Values estimated by a neural network for known or invented materials (not first-principles results)

compound & functional & remark & work of separation W_sep [J m⁻²] \\
\hline
Bi(0001) on B-ended Ta2B(001) (CuAl2 structure) & ML-r2SCAN+rVV10 & this method failed a lab check & 1.30 \\
Ni(111) on HfN(110) (rock salt structure) & ML-r2SCAN+rVV10 & this method failed a lab check & 3.91 \\
Ag(111) coating on PbWO4(101) & ML-r2SCAN+rVV10 & this method failed a lab check & 0.51 \\
Cd(0001) coating on C49-type TiSi2(001) & ML-r2SCAN+rVV10 & this method failed a lab check & 1.34 \\
CuAu(101) on TiO2-ended SrTiO3(001) (cubic perovskite structure) & ML-r2SCAN+rVV10 & this method failed a lab check & 1.01 \\
Ta(110) coating on SrMoO4(001) & ML-r2SCAN+rVV10 & this method failed a lab check & 2.12 \\
Fe(110) coating on ReB2(11−20) & ML-r2SCAN+rVV10 & this method failed a lab check & 5.22 \\
Pb(111) coating on LiTaO3(11−20) & ML-r2SCAN+rVV10 & this method failed a lab check & 0.40 \\
Ce(111) coating on ZrSi(210) & ML-r2SCAN+rVV10 & this method failed a lab check & 2.67 \\
CuAu(101) coating on ThO2(110) & ML-r2SCAN+rVV10 & this method failed a lab check & 0.93 \\
AgMg(110) on V2O5(001) (shcherbinaite structure) & ML-r2SCAN+rVV10 & this method failed a lab check & 2.15 \\
NiAl(110) on ReB2(10−10) (rhenium diboride structure) & ML-r2SCAN+rVV10 & this method failed a lab check & 4.00 \\
CoAl(110) coating on Li2O(111) & ML-r2SCAN+rVV10 & this method failed a lab check & 0.55 \\
TiAl(101) coating on Ni2Si(210) & ML-r2SCAN+rVV10 & this method failed a lab check & 3.83 \\
Al(111) coating on Mo-ended MoC(0001) & ML-r2SCAN+rVV10 & this method failed a lab check & 3.92 \\
La(001) on BeAl2O4(100) (olivine structure) & ML-r2SCAN+rVV10 & this method failed a lab check & 2.04 \\
Re(0001) on Ta-ended Ta2B(001) (CuAl2 structure) & ML-r2SCAN+rVV10 & this method failed a lab check & 5.58 \\
CuPd(110) coating on Nb2O5(100) & ML-r2SCAN+rVV10 & this method failed a lab check & 1.05 \\
Ni(001) coating on TiSi(210) & ML-r2SCAN+rVV10 & this method failed a lab check & 4.26 \\
Pd(001) coating on TiC(110) & ML-r2SCAN+rVV10 & this method failed a lab check & 4.54 \\
W(110) coating on N-ended ε-TaN-type TaN(11−21) & ML-r2SCAN+rVV10 & this method failed a lab check & 4.01 \\
Ru(0001) on SrO-ended SrTiO3(001) (cubic perovskite structure) & ML-r2SCAN+rVV10 & this method failed a lab check & 0.88 \\
NiAl(110) coating on LaInO3(010) & ML-r2SCAN+rVV10 & this method failed a lab check & 2.36 \\
Ga(010) coating on PbF2(111) & ML-r2SCAN+rVV10 & this method failed a lab check & 0.53 \\
Pd(001) coating on Pd2Si(10−11) & ML-r2SCAN+rVV10 & this method failed a lab check & 3.34 \\
Ni(001) coating on MoSi2(001) & ML-r2SCAN+rVV10 & this method failed a lab check & 4.74 \\
La(111) on BaF2(110) (fluorite structure) & ML-r2SCAN+rVV10 & this method failed a lab check & 0.69 \\
Cu(001) on VN(001) (rock salt structure) & ML-r2SCAN+rVV10 & this method failed a lab check & 1.88 \\
Mg(0001) coating on MgSiN2(010) & ML-r2SCAN+rVV10 & this method failed a lab check & 1.32 \\
Ti(0001) coating on C49-type TiSi2(001) & ML-r2SCAN+rVV10 & this method failed a lab check & 4.37 \\
Li(110) coating on Mo-ended SrMoO3(001) & ML-r2SCAN+rVV10 & this method failed a lab check & 2.14 \\
Re(0001) coating on Ru-ended RuSi(111) & ML-r2SCAN+rVV10 & this method failed a lab check & 4.22 \\